Machine-learning estimates, not calculations

## monoclinic HfO2 (P21/c), interstitial N next to interstitial N
estimated DFT-HSE06 results
remark: shallow levels aren't counted
(-2/-4) level relative to the valence band maximum: 4.1 eV

## 4H-silicon carbide, (Mg_Si–Cl_i) defect complex
ML-DFT-HSE06 results
association energy (Fermi energy at mid-gap, energy cost of separating the pair): 1.88 eV

## diamond cubic silicon (Fd-3m), (Cr_i–Fe_i) defect complex
ML-DFT-HSE06 results
association energy (Cr_i^0 + Fe_i^0 → (Cr_i–Fe_i)^0, energy cost of separating the pair): 0.56 eV

## α-Al2O3 (R-3c), Ca on Al's site next to Mo on Al's site
ML-estimated DFT-HSE06 results
association energy (neutral pair from neutral constituents, energy cost of separating the pair): 4.04 eV

## monoclinic ZrO2 (P21/c), S on O's site next to interstitial H
estimated DFT-HSE06 results
association energy (Fermi energy at the conduction band edge, energy cost of separating the pair): 0.24 eV

## wurtzite gallium nitride (P6_3mc), (Al_Ga–Ti_Ga) defect complex
estimated DFT-HSE06 results
association energy (Al_Ga^0 + Ti_Ga^+1 → (Al_Ga–Ti_Ga)^+1, energy cost of separating the pair): 0.01 eV

## wurtzite zinc oxide (P6_3mc), (Y_Zn–C_i) defect complex
surrogate DFT-HSE06 results
association energy (neutral pair from neutral constituents, energy cost of separating the pair): 0.28 eV

## alpha-quartz GeO2 (P3121), Mg on Ge's site next to interstitial Li
ML-estimated DFT-HSE06 results
remark: shallow levels aren't counted
acceptor ionization energy (0/-1): 2.09 eV

## HfZrO4 (Pc), Y on Hf's site next to interstitial O, an ordered alloy
ML-estimated DFT-HSE06 results
remark: shallow levels aren't counted
(-1/-3) level's depth below the conduction band minimum: 3.18 eV